Estimates from a network trained on simulations (not simulated directly).

ML-r²SCAN+rVV10 run on Hf2V2SnSbTe12 [P-62m, #189] finished: spectral reflectance R(λ) at 650 nm = 41.2 %
ML-r2SCAN run on Ba3CaGa4 [C2/m] finished: spectral reflectance R(λ) at 650 nm = 49.7 %
ML-r2SCAN run on AuNiAsS2 [Cmc21, #36] finished: spectral reflectance R(λ) at 650 nm = 46.8 %
ML-r2SCAN run on PdMg5S8 [F-43m, #216] finished: spectral reflectance R(λ) at 650 nm = 16.1 %
ML-r2SCAN run on NbRh5Si4 [P4/mmm, #123] finished: spectral reflectance R(λ) at 650 nm = 50.7 %
ML-r2SCAN run on Ag2Au2Mg [Cmc21, #36] finished: spectral reflectance R(λ) at 650 nm = 86.2 %
ML-r2SCAN run on ZnGa4NiIr8Pt2 [P4/mmm, #123] finished: spectral reflectance R(λ) at 650 nm = 58.2 %
ML-r2SCAN run on La6Ni2N [C2/m, #12] finished: spectral reflectance R(λ) at 650 nm = 56.9 %
ML-r2SCAN run on Cu4AgGa3 [Pmma] finished: spectral reflectance R(λ) at 650 nm = 69.3 %
ML-r2SCAN run on Ca3Mg2Ga [Cmmm, #65] finished: spectral reflectance R(λ) at 650 nm = 59.6 %
ML-r2SCAN run on TaNiPtCu [I-4m2] finished: spectral reflectance R(λ) at 650 nm = 53.0 %
ML-r2SCAN run on Ba18Nb8Zn15Ag3Pt [Immm, #71] finished: spectral reflectance R(λ) at 650 nm = 54.9 %
ML-r2SCAN run on YScNi2Ta [Imm2] finished: spectral reflectance R(λ) at 650 nm = 54.8 %
ML-r2SCAN run on Ba15Ca4Mn2Ga3 [Pm] finished: spectral reflectance R(λ) at 650 nm = 55.2 %
ML-r2SCAN run on Ca5PdGa4 [P4/mmm, #123] finished: spectral reflectance R(λ) at 650 nm = 72.5 %
ML-r2SCAN run on Ca2InGa2 [Cmmm, #65] finished: spectral reflectance R(λ) at 650 nm = 61.7 %
ML-r2SCAN run on AgTi2Sn3 [P6/mmm, #191] finished: spectral reflectance R(λ) at 650 nm = 53.9 %
ML-r2SCAN run on VPd6Sn [Pm] finished: spectral reflectance R(λ) at 650 nm = 64.7 %
ML-r2SCAN run on La2Ag3In4Al [P-4m2] finished: spectral reflectance R(λ) at 650 nm = 55.2 %
ML-r2SCAN run on LaMg4Ag2 [Cmmm, #65] finished: spectral reflectance R(λ) at 650 nm = 70.5 %
ML-r2SCAN run on ZrBa2Sn2 [P4/nmm, #129] finished: spectral reflectance R(λ) at 650 nm = 41.5 %
ML-r2SCAN run on ordered MnCoAuIn0.5Al0.5 [Pm, #6] finished: spectral reflectance R(λ) at 650 nm = 52.0 %
ML-r2SCAN run on Sc3MnB24 [P4/mmm, #123] finished: spectral reflectance R(λ) at 650 nm = 34.5 %
ML-r²SCAN+rVV10 run on Nb2CSe2 [R-3m, #166] finished: spectral reflectance R(λ) at 650 nm = 37.7 %